Estimates, from a fitted model

Columns: ML-estimated E_g [electron volts]; ML-estimated heat of formation [eV/atom]; ML-estimated thermal conductivity [W/(m K)]; ML-estimated melting point [K]
AlP0.3Sb0.7 1.67 -0.39 15.4 1416
Tl0.05W0.95Se2 1.48 -0.60 18.1 1593
O8Sb5Tl 2.78 -1.40 1.49 923
Cd0.73Zn0.27Te 1.65 -0.52 2.62 1286
Eu2SnSi2S6O 2.27 -1.59 1.07 1295
Sb2S2.94Se0.06 1.66 -0.28 1.07 807
Mg0.5Ni0.5O 4.09 -2.17 21.8 2495
ZrNF 3.14 -2.80 6.5 2105
SiSbS3 1.93 -0.55 1.56 861
NaDy0.3Y0.7S2 3.82 -2.11 2.90 1814
tetragonal CuGaS0.95Te0.05Se (#122) 2.04 -0.64 3.32 1322
MgZn0.5Ba1.5S3 3.48 -1.95 1.11 1600
Ba2Cd0.6Zn0.4Te3 2.03 -1.50 0.73 1424
Hg3Te2WCl6 2.48 -0.71 0.413 625
Ba3In5P7 1.13 -0.74 2.56 1398
Al0.51Ga0.49P 2.38 -0.65 33.4 1891
LiBiSe2 0.21 -0.73 0.81 1120
SiSnTe3 0.73 -0.23 1.27 840
Cs2LiFeCl6 2.37 -1.85 0.98 761
TiTl2Cl6 2.31 -1.52 0.55 733
RbPbCl1.74F1.26 3.82 -2.03 0.61 755
Fe2H3FO3 (Pnma) 3.19 -1.49 2.89 962
Er3InS6 2.21 -1.92 1.65 1655
RbMg2Al5Cd10Te20 1.90 -0.63 0.87 1135
MgAl2Se4 3.46 -1.24 2.54 1368
K3Zr3HO7 4.73 -2.96 3.34 1844
MnSb1.15Al0.85Se4 1.18 -0.66 0.90 1045
cubic BaTe0.05S0.95 (#225) 3.63 -2.38 3.53 2261
CsLa2AuS4 2.32 -1.86 0.92 1531
Fe0.068Ni0.102ZrS2 0.84 -1.71 1.85 1644
HgCl1.96F0.04 4.26 -0.78 0.53 550
Sr2GaSbS5 (Pnma) 2.45 -1.43 1.00 1230